Rough figures, taken from calculations and perturbed at random.

Estimated ΔEm for 3D migration for zirconium interstitial migration in ZnTe (zinc telluride) (q=+1, unpaired electrons: 3) (remark: The search reached its limit of time before it had tried every likely hop, so a lower path is likelier than usual; If the spin changes on the way, to 1 unpaired electrons, the barrier in r2SCAN could be as low as 1.38 eV) (approximate HSE06): about 1.98 eV.
Modelling Ti3Pt5 on ZnO(000-1) (remark: this method failed its lab check) with approximate r2SCAN with HSE06 band edges, one finds that the Schottky barrier Φn is about -0.08 eV.
Question: For Sn migration by the interstitial mechanism in GeO2 (P42/mnm, rutile, charge +2) (remark: r2SCAN's barrier changed by -0.31 eV from the smaller supercell to the larger, so it may not be converged in the cell's size; In r2SCAN, at the highest saddle, a mostly filled level lies 0.25 eV above the host's conduction edge, so with that method's gap the defect may not hold this charge there), what is the 2D migration barrier in the (0 0 1) plane in approximate r2SCAN? Answer: 2.9 eV.
The short answer is that the approximate PBE0 pair binding energy (> 0 is attractive) for (F_O-Zr_Al)⁰ from F_O⁺¹ + Zr_Al⁻¹ for a F_O-Zr_Al pair in corundum (alumina) is about 1.09 eV.
For a monoclinic Ta₂O₅ (100)/orthorhombic GeS (100) heterostructure, the valence band offset ΔEv (positive if lower in GeS) expected from approximate r2SCAN+rVV10 with HSE06 band edges is -3.18 eV.
